Machine-learning estimates, not calculations

1. hexagonal perovskite Ba5Ta4O15(0001) covered by marcasite-type nickel diantimonide (010): estimated r2SCAN+rVV10 (remark: this method failed a lab check: work of separation) work per unit area to separate the interface into two free surfaces 0.4 J m⁻²
2. rhombohedral Ba2NF(10-14) covered by hexagonal nickel antimonide (10-10): estimated r2SCAN+rVV10 (remark: this method failed a lab check: work of separation) work per unit area to separate the interface into two free surfaces 1.33 J m⁻²
3. cubic indium phosphide (110) covered by cubic hafnium carbide (100): estimated r2SCAN+rVV10 (remark: this method failed a lab check: work of separation) work per unit area to separate the interface into two free surfaces 0.97 J m⁻²
4. Pm-3m CuAu3(110) on P63/mmc Sm(0001): estimated r2SCAN+rVV10 work per unit area to separate the interface into two free surfaces 3.34 J m⁻²
5. tantalum nitride (10-11) [P-62m] covered by fcc copper(110): estimated r2SCAN+rVV10 work per unit area to separate the interface into two free surfaces 2.67 J m⁻²
6. cubic lithium antimonide (100) covered by orthorhombic dicalcium germanide (100): estimated r2SCAN+rVV10 work per unit area to separate the interface into two free surfaces 1.48 J m⁻²
7. columbite magnesium niobate (100) covered by rock-salt magnesium oxide (100): estimated r2SCAN+rVV10 work per unit area to separate the interface into two free surfaces 1.13 J m⁻²
8. Cmcm CrB(010) on I41md NbAs(001): estimated r2SCAN+rVV10 work per unit area to separate the interface into two free surfaces 4.66 J m⁻²